Q: What does ML-r2SCAN give for Be3Mo8Nb10Ni3 (space group #23)?
A: The estimated band gap is 0.0 eV.

Task: estimate the ML-r2SCAN result for Sc2U3Re3N12 (space group P-62m).
Answer: estimated band gap 0.0 eV

Q: What does ML-TASK give for BaRbSe3Y (space group #58)?
A: The estimated band gap is 3.2 eV.

Q: What does ML-r2SCAN give for LaAg2GaGe (space group P4/nmm)?
A: The estimated band gap is 0.0 eV.

Q: What does ML-r2SCAN give for In7MnNNi5Sb (space group #123)?
A: The estimated band gap is 0.0 eV.

Task: estimate the ML-r2SCAN result for Ag6Cu9P5S20 (space group #55).
Answer: estimated band gap 1.3 eV

Q: What does ML-r2SCAN+rVV10 give for Pd2Au2MoBi5 (space group Cm)?
A: The estimated band gap is 0.0 eV.

Q: What does ML-r2SCAN+rVV10 give for Au4Br3Cl2SeSrTl (space group #148)?
A: The estimated band gap is 2.5 eV.